## MgMn2In (P4/mmm)
ML-r²SCAN results
Im ε_inter at ħω = 1.5 eV: 23.5

## Ru3CrSr4O12 (No. 229)
ML-r2SCAN+U results
Im ε_inter at ħω = 1.5 eV: 1.96

## Ga4Zn3AgLa2 (No. 115)
ML-r²SCAN results
Im ε_inter at ħω = 1.5 eV: 23.6

## AlPd2Hf2 (No. 15)
ML-r²SCAN results
Im ε_inter at ħω = 1.5 eV: 28.8

## Mg4LaY3 (No. 8)
ML-r²SCAN results
Im ε_inter at ħω = 1.5 eV: 22.2

## V3Nb2P (No. 166)
ML-r²SCAN results
Im ε_inter at ħω = 1.5 eV: 37.2

## CuZn3Te12 (No. 123)
ML-r²SCAN results
Im ε_inter at ħω = 1.5 eV: 23.3

## Pt2Mn (No. 227)
ML-r²SCAN results
Im ε_inter at ħω = 1.5 eV: 33.4

## In8Cu (No. 139)
ML-r²SCAN results
Im ε_inter at ħω = 1.5 eV: 32.8

## ZnAgBiSc2 (No. 11)
ML-r²SCAN results
Im ε_inter at ħω = 1.5 eV: 21.4

## Ta6NbRh5 (Pbam)
ML-r²SCAN results
Im ε_inter at ħω = 1.5 eV: 33.2

## Au5RhNd2 (No. 31)
ML-r²SCAN results
Im ε_inter at ħω = 1.5 eV: 24.2

## CuPd3As (C2/m)
ML-r²SCAN results
Im ε_inter at ħω = 1.5 eV: 23.6

## Sn2GaAg9 (No. 123)
ML-r²SCAN results
Im ε_inter at ħω = 1.5 eV: 14.6

## Rh5MgY2B2 (No. 127)
ML-r²SCAN results
Im ε_inter at ħω = 1.5 eV: 19.8

## Mn2ZnSc3 (No. 123)
ML-r²SCAN results
Im ε_inter at ħω = 1.5 eV: 14.2

## Cu5Si2IrPd2 (No. 160)
ML-r²SCAN results
Im ε_inter at ħω = 1.5 eV: 20.7

## OCo3B2 (No. 74)
ML-r²SCAN results
Im ε_inter at ħω = 1.5 eV: 21.5

## Rh2Ga3Zn6Nb3Mn10 (No. 149)
ML-r²SCAN results
Im ε_inter at ħω = 1.5 eV: 29.8

## SrAg5Mg3 (No. 193)
ML-r²SCAN results
Im ε_inter at ħω = 1.5 eV: 15.1

## Sc8As4PSe3 (No. 166)
ML-r²SCAN results
Im ε_inter at ħω = 1.5 eV: 4.49

## Ti2Y8Ca2Ge5As3 (No. 99)
ML-r²SCAN results
Im ε_inter at ħω = 1.5 eV: 15.1

## AlPt2Ca (No. 194)
ML-r²SCAN results
Im ε_inter at ħω = 1.5 eV: 17.0

## La2Rh3PtIn4 (P-4m2)
ML-r²SCAN results
Im ε_inter at ħω = 1.5 eV: 18.7